Task: estimate the ML-r2SCAN result for Ca2Bi2O5 [P2_1/m, #11].
Answer: average sound velocity 2.32 km s⁻¹

Q: What does ML-r2SCAN give for Ti11Ru4 [Fm-3m, #225]?
A: The average sound velocity is 2.98 km s⁻¹.

Task: estimate the ML-r2SCAN result for Er3Au3Pt8 [Immm].
Answer: average sound velocity 1.93 km s⁻¹

Task: estimate the ML-r2SCAN result for VHf4 [P-3].
Answer: average sound velocity 2.30 km s⁻¹

Task: estimate the ML-r2SCAN result for Sr4GeZr3O12 [P-1, #2].
Answer: average sound velocity 4.51 km s⁻¹

Q: What does ML-r2SCAN give for SrMg4Ag [Pmma, #51]?
A: The average sound velocity is 2.78 km s⁻¹.

Q: What does ML-r2SCAN+U give for Zn2Mn(TiO4)2 [P-1]?
A: The average sound velocity is 3.78 km s⁻¹.

Task: estimate the ML-r2SCAN+rVV10 result for KRhPbH6 [P4/m].
Answer: average sound velocity 1.95 km s⁻¹

Q: What does ML-r2SCAN+U give for Sr3Bi2NaO9 [P-3m1, #164]?
A: The average sound velocity is 3.14 km s⁻¹.

Task: estimate the ML-r2SCAN result for AcYAu2Ir4 [Amm2].
Answer: average sound velocity 2.17 km s⁻¹

Q: What does ML-r2SCAN give for ErCuHg [P6_3mc, #186]?
A: The average sound velocity is 2.03 km s⁻¹.

Q: What does ML-r2SCAN give for Mg14ZnIn [P4/mmm]?
A: The average sound velocity is 3.14 km s⁻¹.